Learned estimates of DFT results (not simulated directly).

ML-r²SCAN run on amorphous germanium-antimony-tellurium (29 at.% Ge, 50 at.% Sb and 21 at.% Te) (remark: a learned potential made the glass) finished: ε_s = 38.2
ML-HSE06 with spin–orbit coupling run on AlxGa1−xN (x = 0.1875)/ZnO interface, (0001) orientation, at the in-plane lattice constant of AlN (remark: this method failed a lab check) finished: valence-band offset (Al0.1875Ga0.8125N minus ZnO) = -0.27 eV
ML-r²SCAN run on CoTaIn2 (space group Pm-3m) finished: free-carrier plasma frequency = 3.09 eV
ML-r2SCAN+rVV10 run on Na4PbS4 (101) (space group P-1, #2) finished: E_vac − E_VBM = 5.01 eV
ML-HSE06 with spin–orbit coupling run on GaN/In0.125Al0.5625Ga0.3125N interface, (0001) orientation, at the in-plane lattice constant of ZnO (remark: this method failed a lab check) finished: valence-band offset (GaN minus In0.125Al0.5625Ga0.3125N) = 0.24 eV
ML-rev-vdW-DF2 run on ZnSF2 (space group R3m, #160) finished: ΔH_f = -1.64 eV atom⁻¹
ML-RPBE run on Sc3ZrCu8 (10-10) (space group P3m1, #156) finished: RPBE-calculated nitrogen adsorption energy ΔE_N* = -1.96 eV
ML-r²SCAN run on Ta6Nb6WO33 (space group C2, #5), interchange of one W atom and one Ta atom, charge: 0 finished: close anti-site pair energy = 0.82 eV
ML-r2SCAN+rVV10 run on Pt(001) on TaC(001) (rock salt structure) (remark: this method failed a lab check) finished: separation work = 3.71 J/m^2
ML-DD-RSH-CAM run on MgSiN2 (space group Pna21), Li on Mg's site (remark: further charges may be stable) finished: (−/0) defect level above the top of the valence band = 1.48 eV
ML-r2SCAN+rVV10 run on CrSiS3 (space group R-3, #148) finished: bulk modulus = 40.9 GPa
ML-GGA-PBEsol run on Hf3MoC4 (space group P-6m2, #187) finished: ΔH_f = -0.72 eV atom⁻¹
ML-r2SCAN+rVV10 with HSE06 band edges run on Ba4As2O (space group I4/mmm), interstitial Ba (remark: further charges may be stable) finished: (0/+) defect level above the top of the valence band = 1.33 eV
ML-r²SCAN run on CaSn3 on β-Ga2O3(-201) finished: interface energy = -1.47 J/m^2
ML-r2SCAN and r2SCAN+rVV10 run on KBe4P3 (space group P4/mmm, #123) finished: low-frequency dielectric constant = 12.7
ML-r²SCAN run on crystalline ScZrN2 on amorphous ZrO2 with 2 O/nm² between them (remark: a learned potential made the glass; this method failed a lab check) finished: effective workfunction Φ_eff = 3.85 eV
ML-r2SCAN+rVV10 run on Mg2HgTe3 (space group Fd-3m, #227), interchange of one Hg atom and one Mg atom, charge: 0 finished: close anti-site pair energy = 0.20 eV
ML-r2SCAN+rVV10 with HSE06 band edges run on La12Sn5Se28 (space group P1, #1), Pm substituting for La (remark: further charges may be stable; 4f levels left out) finished: (0/+) defect level above the top of the valence band = 0.07 eV
ML-r2SCAN with hybrid band edges run on amorphous Ta0.8Mg0.2O2.2/SiGe3 gate stack (remark: a learned potential made the glass; this method failed a lab check) finished: conduction-band offset (Ta0.8Mg0.2O2.2 minus SiGe3) = 1.47 eV
ML-r²SCAN run on lead bismuth oxyiodide (PbBiO2I) (space group Cmcm, #63) finished: conduction-band effective mass = 0.35 m_0
ML-r²SCAN run on Li3Zn4AsS8 (space group P-4, #81) finished: ε_∞ (r2SCAN) = 5.34
ML-r²SCAN run on Co2Ni2AlGe6 (201) (space group Cmm2, #35) finished: adsorption energy E_ads of S at the r2SCAN level = -1.24 eV
ML-r²SCAN run on CsNa2BN2 (space group I4/mmm), (102) surface finished: E_vac − E_VBM = 1.88 eV
ML-r2SCAN+rVV10 run on SrRh2Bi2 (space group P21/m, #11) finished: free-carrier plasma frequency = 3.61 eV
ML-r²SCAN run on LaScNiP2 (space group P-3m1, #164) finished: rigidity modulus = 63 GPa
ML-r2SCAN with HSE06 band edges run on Ca5Si3 on GaN(000-1) (remark: this method failed a lab check) finished: Schottky barrier Φ_n = 1.26 eV
ML-r²SCAN run on ZrC/Si(100) Schottky junction, with As segregation finished: interface energy = 0.92 J/m^2
ML-r²SCAN run on a-La18.4Al12.4Y9.2O60 (remark: a learned potential made the glass) finished: ε_s = 19.1
ML-r2SCAN+rVV10 run on Fm-3m K2PdCl6(111) on P41212 Ti5Si4(001) (remark: this method failed a lab check) finished: ideal work of separation (W_sep) = 2.55 J/m^2
ML-r²SCAN run on Cu2HgSnSeS3 (11-1) (space group Cm, #8) finished: γ_surf = 0.41 J/m^2
ML-r2SCAN+rVV10 with HSE06 band edges run on LaZrSbO6 (space group P312, #149), N substituting for O, defect formation energy minimized over growth conditions (remark: further charges may be stable) finished: ΔH_f (E_F = E_VBM + E_g/2) = 3.60 eV
ML-r2SCANh run on Co9Re5B10Ru3 (space group Cmcm, #63) finished: predicted bandgap = 0.00 eV